| Compound | Symmetry | System | Method | Remark | Result |
|---|---|---|---|---|---|
| C8Cs4F3N | P2_1/c, No. 14 | Va(Cs) | ML-HSE06 hybrid DFT | further charges may be stable | (+/0) donor level above the valence band 0.32 eV |
| C2H18CdN2O12S2 | P-1, No. 2 | (001) surface plane | ML-r2SCAN meta-GGA | - | ionization potential 6.85 eV |
| SrLuCuTe2S | Cmcm, No. 63 | - | ML-r2SCAN meta-GGA | - | E_f -1.55 eV per atom |
| Li2PtS2 | Immm, No. 71 | Pt(S), in the growth that favours it most | ML-r²SCAN+rVV10 with HSE06 band edges | further charges may be stable | defect formation energy with E_F halfway between the VBM and CBM 1.99 eV |
| Y5SnMo2Se12 | P4/mcc, No. 124 | (110) surface plane | ML-r2SCAN meta-GGA | - | surface energy 0.45 J/m^2 |
| Sc2HfN3 | C2/m, No. 12 | Va(N)×, N-rich | ML-r2SCAN meta-GGA | - | defect formation enthalpy ΔH_f 4.56 eV |
| β-Al1.25In0.5Ga0.25O3/β-Al1.25Ga0.75O3 on β-Ga2O3(001) | - | - | an ML model of a dielectric-dependent hybrid + SOC | this method failed a lab check | band offset CBM(β-Al1.25Ga0.75O3) − CBM(β-Al1.25In0.5Ga0.25O3) 0.63 eV |
| RbAlSi | P4/nmm | - | ML-r2SCAN meta-GGA | - | bulk modulus B_0 22.3 GPa |
| LiAu3S3 | P-31m, No. 162 | - | ML-r2SCAN meta-GGA | - | shear modulus 10.3 GPa |
| YRhB | Pnma, No. 62 | - | ML-r2SCAN meta-GGA | - | intrinsic resistivity at 300 K 68 μΩ·cm |
| NaSbTe2 | R-3, No. 148 | - | ML-r2SCAN meta-GGA | - | optical permittivity ε_opt 12.3 |
| zirconyl nitrate | P-31c, No. 163 | - | ML-r²SCAN+rVV10 | - | E_f -1.24 eV per atom |